Estimated by a model fitted to DFT

BAs [F-43m], Ta_int in the +3 charge state, zinc-blende / estimated HSE06 / migration barrier: 2.39 eV